{"formula": "amorphous Al58Si42 oxide", "xc": "ML-HSE06", "remark": "a learned potential made the glass", "estimated band gap E_g including band-tail states [eV]": 5.63}
{"formula": "Pt5GaSe12", "sg": "C2/m", "xc": "ML-r²SCAN+rVV10", "ΔE_f [eV/atom]": -0.42}
{"formula": "Ca3Zn4In4", "sg": "Immm", "xc": "ML-r2SCAN", "estimated band gap [eV]": 0.00}
{"formula": "In0.25Ga0.75As0.25Sb0.75/GaSb heterostructure on a (001) In0.6875Ga0.3125As substrate", "xc": "ML-HSE06+SOC", "remark": "this method failed a lab check", "VBO (first layer relative to the second layer) [eV]": -0.10}
{"formula": "HgAs2", "sg": "P4_32_12", "xc": "ML-r²SCAN+rVV10", "shear modulus [GPa]": 22.0}
{"formula": "Tl3AgNp2S6", "sg": "C2/m", "xc": "ML-r²SCAN+rVV10", "hole effective mass m_h* [m0]": 1.65}
{"formula": "SrOs2O8", "sg": "C2/m", "xc": "ML-r²SCAN+rVV10", "shear modulus [GPa]": 11.6}
{"formula": "c-BN(001)–TaAl3 interface", "xc": "ML-r²SCAN with HSE06 band edges", "remark": "this method failed a lab check", "electron Schottky barrier [eV]": 2.99}
{"formula": "CsLaSiO4", "sg": "P2_1/m", "xc": "ML-r2SCAN", "electron effective mass m* [m0]": 0.75}
{"formula": "CaSO4", "sg": "Pnma", "xc": "ML-r²SCAN+rVV10", "estimated band gap [eV]": 6.93}
{"formula": "a-B20.3Ge8.5Ta6.8O64.4", "xc": "ML-r²SCAN with HSE06's shift", "remark": "a learned potential made the glass; this method failed a lab check", "estimated Tauc optical gap [eV]": 5.43}
{"formula": "Sc2GaGe", "sg": "P21/m", "case": "(001) surface", "xc": "ML-RPBE", "carbon adsorption energy calculated with the RPBE functional [eV]": 2.47}
{"formula": "Sr2Al3In6", "sg": "P-62m", "xc": "ML-r2SCAN", "Drude plasma energy ħΩ_p [eV]": 3.58}
{"formula": "Ru", "sg": "P6_3/mmc", "case": "dilute Ba impurity", "xc": "ML-r2SCAN", "dissolution energy from the elemental solute [eV]": 6.11}
{"formula": "Ir", "sg": "Fm-3m", "case": "dilute Sn solute", "xc": "ML-r2SCAN", "dissolution energy from the elemental solute [eV]": 0.57}
{"formula": "AlVO2(SeO3)2", "sg": "P2_1/c", "case": "missing O atom (Va_O)", "xc": "ML-HSE06", "remark": "further charges may be stable", "(0/-) level relative to the valence band maximum [eV]": 3.24}
{"formula": "Y6Sc2Mg", "sg": "P4_2/mnm", "case": "(1 1 0) facet", "xc": "ML-LDA", "E_vac − E_F [eV]": 3.45}
{"formula": "In0.6875Ga0.3125As0.8125P0.1875/AlSb heterostructure on a (001) GaSb substrate", "xc": "ML-HSE06+SOC", "remark": "this method failed a lab check", "CBO (second layer relative to the first layer) [eV]": 1.31}
{"formula": "ordered MgTe0.2Se0.8", "sg": "I-4", "xc": "ML-r2SCAN", "bulk modulus B [GPa]": 46.9}
{"formula": "Tb2Se", "sg": "P63/mmc", "case": "(10-10) surface", "xc": "ML-r²SCAN+rVV10", "surface energy γ [J/m2]": 1.06}
{"formula": "Pm-3m TbHg(110) on Fm-3m RbBr(100)", "xc": "ML-r²SCAN+rVV10 with HSE06 band edges", "remark": "this method failed a lab check; 4f levels left out", "electron Schottky barrier [eV]": 0.75}
{"formula": "BeO2", "sg": "P4_2/mnm", "xc": "ML-r²SCAN+U", "ΔE_f [eV/atom]": -1.85}
{"formula": "MoNi4 on Si(001), with segregated In", "xc": "ML-r2SCAN", "specific interface energy γ_i [J/m2]": -0.24}
{"formula": "K3Sc(PO4)2", "sg": "P-3m1", "case": "(0001) surface", "xc": "an ML model of the study of adsorption in HSE06 (starting from r²SCAN+rVV10's structures)", "energy of adsorption of CO from the Heyd–Scuseria–Ernzerhof (HSE06) functional [eV]": -0.18}